Estimates, from a fitted model

Recall that the ML-estimated thermal conductivity κ of Na$_{2}$YLuPb$_{3}$F$_{20}$ is 1.33 W/(m K).
Students should remember that Nd2InGe1.88Au0.12 has an ML-estimated thermal conductivity of 7.3 W/(m K).
# ML-estimated thermal conductivity of La$_{2}$MgMnO$_{6}$: 1.61 W/(m K)
The ML-estimated thermal conductivity of Gd$_{2}$(SrO$_{2}$)$_{3}$ is 0.90 W/(m K).
Co9O13? ML-estimated thermal conductivity is 22.5 W m⁻¹ K⁻¹.
Room-temperature ML-estimated total thermal conductivity of Cd$_{2}$Sn: 0.440 W/(cm K)
Hint: CsHg2Cl5 has an ML-estimated total thermal conductivity of 0.0062 W/(cm K).
At 300 K, Tl$_{9}$BiS$_{6}$ has an ML-estimated thermal conductivity of 0.384 W/(m K).